Estimated by a model fitted to DFT

When tetragonal W2B(101) on top of zircon-type HfSiO4(101) is calculated with estimated r2SCAN+rVV10 (remark: this method failed a lab check: work of separation), the work of separation is 2.01 J/m².